In place of calculations or measurements, all entries below give a machine-learned model's estimate of what the named method would yield. Some random noise has been added.

Property: binding energy; system: a complex of a single H adatom and O occupying one Se site at nearest-neighbour separation in monolayer WSe2 (remark: all defects neutral); surrogate HSE06 value: 0.49 eV.
Going by surrogate HSE06, the defect-pair binding energy for SiO2 with Zr at an interstitial site sitting right next to an interstitial Zn atom (remark: all defects neutral) should be about 0.8 eV.
The surrogate HSE06 value of the neutral binding energy (referenced to the two isolated neutral defects, positive if pairing is favoured) for the 1NN complex of a single Zn atom replacing In with substitutional P on the As site in InGaAs2 (P-4m2) is 0.4 eV.
Q: What is the surrogate HSE06 pair binding energy for Cr at an interstitial site and F at a site normally held by S side by side in zinc-blende ZnS (remark: all defects neutral)? A: 1.3 eV.
Here the pair binding strength (energy by which the neutral pair lies below its separate neutral constituents) for Mo at an interstitial site and F occupying one O site in adjacent positions in the θ-Al2O3 lattice is given by surrogate HSE06 as about 0.10 eV.
What does surrogate HSE06 give for the binding energy (cost of moving the two defects far apart, all species neutral) of the first-neighbour pair formed by Bi at a site normally held by O and one N atom in place of a host O atom in monoclinic ZrO2? 1.82 eV.
Modelling the first-neighbour pair formed by Nb on the N sublattice and substitutional In on the N site in orthorhombic Si2N2O with surrogate HSE06, one finds that the pair binding energy (neutral charge states, negative if unbound) is 0.5 eV.
